Formula, Symmetry, Functional, Spin splitting of the valence band [meV]
Br8 Cs6 Ra1, Fm-3m, ML-r²SCAN + SOC, 0.00